* cubic CaO(100)/trigonal MgBr₂(0001) interface: ML-r2SCAN+rVV10 with HSE06 band edges hole barrier from CaO into MgBr₂ 2.9 eV
* Cu2Zn (space group Pnma): ML-r2SCAN, quasi-harmonic to first order mean linear thermal expansion coefficient at room temperature from r2SCAN 18 ×10⁻⁶ K⁻¹
* ordered In₀.₇₅Ga₀.₂₅P (space group P4̄3m), P interstitial: ML-r2SCAN with HSE06 band edges (remark: further charges may be stable) (+/0) charge transition level above the VBM 1.0 eV
* CdGeAsN (space group Cc), (010) surface plane: ML-r2SCAN+rVV10 ionisation energy 5.3 eV
* AgAlSe2 (space group I-42d), interstitial Al, in the growth that favours it most: ML-r2SCAN with HSE06 band edges (remark: further charges may be stable) formation energy with the Fermi level at midgap 3.3 eV
* VPt₃/O-terminated diamond(001) Schottky contact: ML-r2SCAN with HSE06 band edges (remark: this method failed a lab check) φBn 3.2 eV
* hexagonal Zr(0001)/ScNi₃(100) [Pm3̄m] stack, coincidence cell 2: ML-r2SCAN+rVV10 (remark: this method failed a lab check) W_sep 4.9 J/m^2
* β-Ga₂O₃/β-Al₀.₂₅Ga₁.₇₅O₃ heterostructure, strained to β-AlGaO₃ (2̄01): an ML model of a dielectric-dependent hybrid + SOC (remark: this method failed a lab check) electron barrier from β-Ga₂O₃ into β-Al₀.₂₅Ga₁.₇₅O₃ 0.2 eV